Estimates, from a fitted model

For each compound: ML-estimated Debye temperature [kelvins]; ML-estimated enthalpy of formation [eV per atom]; ML-estimated volume per atom [Å³/atom]
Si3Pt2Se6O22 | 350 -1.37 13.06
Al2Si | 450 0.00 18.08
Nb0.82Zr0.18 | 240 -0.04 18.96
Sr0.97Ca0.03 | 140 -0.01 55.8
Hg2Os2N7 [Fd-3m, cubic] | 290 0.47 13.04
Li0.01Rh0.99Al | 500 -1.10 13.23
PrCo4Sb12 | 300 -0.27 22.5
Li2Ni3B | 390 -0.22 10.84
LaK2As2 | 210 -0.94 32.5
In0.87W0.13 | 170 0.06 24.0
Al0.9Sn0.1 | 370 -0.03 17.80
V2Ni0.2125Cu0.6375Se4 | 260 -0.73 19.10
Mn2Co0.95Ni0.05Ga [F-43m, cubic] | 410 -0.25 12.69
SnMg | 220 -0.20 24.3
Pb0.19Sn0.6Se0.4Te0.81 [Fm-3m, cubic] | 150 -0.31 30.5
KV3S3 | 310 -1.18 18.58
TbRe2SiN | 330 -0.75 15.12
CsTmCdSe3 | 160 -1.54 30.7
Eu4Pt4O11 | 320 -2.08 12.77
NdMn2Ge2 | 340 -0.58 18.28
NbAlIr2 | 330 -0.73 14.92
TaN0.7938S0.0162O0.13 | 380 -1.23 11.57
PdAs2Pr | 270 -1.02 20.6
ScBe5 [P6/mmm, hexagonal] | 950 -0.24 10.50